La3Al2Ga4P3Ir2N2 (P3m1), neutral P vacancy, P-rich
functional: ML-DFT (PBEsol)
E_form: 2.7 eV

ordered Na0.5Li0.5Ca2ICl3F (P2_1/c, #14), neutral lithium vacancy defect (VLi), Li-rich
functional: ML-DFT (r2SCAN)
E_form: 4.4 eV

Mo2HfO6 (P2_1/c, #14), neutral molybdenum vacancy defect (VMo), Mo-rich
functional: ML-r2SCAN+U
E_form: 4.2 eV

IrLu6O12 (R-3, #148), neutral oxygen vacancy defect (VO), O-rich
functional: ML-DFT (r2SCAN)
E_form: 2.7 eV

Ti3B4C (P63/mmc), neutral B vacancy, B-rich
functional: ML-DFT (r2SCAN)
E_form: 2.5 eV

Tb2ZrZn2Se7 (P21/m), neutral Se vacancy, Se-rich
functional: ML-r2SCAN+rVV10
E_form: 2.8 eV

ordered InBr0.25Cl0.75 (Pmn2_1, #31), neutral chlorine vacancy defect (VCl), Cl-rich
functional: ML-r2SCAN+rVV10
E_form: 3.0 eV

La2CdZrO6 (P21/c), neutral La vacancy, La-rich
functional: ML-DFT (r2SCAN)
E_form: 12.4 eV

Rh5TiBa2B2 (P4/mbm, #127), neutral titanium vacancy defect (VTi), Ti-rich
functional: ML-DFT (r2SCAN)
E_form: 2.6 eV

WTiBa2O6 (R-3m, #166), neutral oxygen vacancy defect (VO), O-rich
functional: ML-r2SCAN+U
E_form: 5.9 eV

YMgCuP2 (P3m1), neutral P vacancy, P-rich
functional: ML-DFT (r2SCAN)
E_form: 3.4 eV

K12Sb12O41 (I-4m2, #119), neutral oxygen vacancy defect (VO), O-rich
functional: ML-DFT (r2SCAN)
E_form: -0.2 eV

ScBiY2O6 (R-3, #148), neutral oxygen vacancy defect (VO), O-rich
functional: ML-DFT (r2SCAN)
E_form: 5.1 eV

Ra5Mo5O14 (C2/m), neutral O vacancy, O-rich
functional: ML-r2SCAN+U
E_form: 5.1 eV

Sn2Ca5N3 (R-3m, #166), neutral nitrogen vacancy defect (VN), N-rich
functional: ML-DFT (r2SCAN)
E_form: 1.8 eV

L21 InAu2Ce, neutral indium vacancy defect (VIn), In-rich
functional: ML-DFT (r2SCAN)
E_form: 1.9 eV

Sn2Ir5S3 (R-3m, #166), neutral sulfur vacancy defect (VS), S-rich
functional: ML-DFT (r2SCAN)
E_form: 2.2 eV

PaSc2Rb2Te6 (C2/m, #12), neutral scandium vacancy defect (VSc), Sc-rich
functional: ML-DFT (r2SCAN)
E_form: 3.7 eV

Sn2RhCa (Pnma, #62), neutral calcium vacancy defect (VCa), Ca-rich
functional: ML-DFT (r2SCAN)
E_form: 2.5 eV

AuPd6Ag2Cu15 (I4/mmm, #139), neutral palladium vacancy defect (VPd), Pd-rich
functional: ML-DFT (r2SCAN)
E_form: 1.4 eV

In8PdCe2 (P4/mmm, #123), neutral palladium vacancy defect (VPd), Pd-rich
functional: ML-DFT (r2SCAN)
E_form: 2.1 eV

Be6Nb2Pd (Imma, #74), neutral niobium vacancy defect (VNb), Nb-rich
functional: ML-r2SCAN+rVV10
E_form: 3.6 eV

CmHf6N9 (R-3), neutral N vacancy, N-rich
functional: ML-DFT (r2SCAN)
E_form: 4.4 eV

ordered NaMg0.5Zn0.5F3 (P2_1/c, #14), neutral sodium vacancy defect (VNa), Na-rich
functional: ML-DFT (r2SCAN)
E_form: 6.2 eV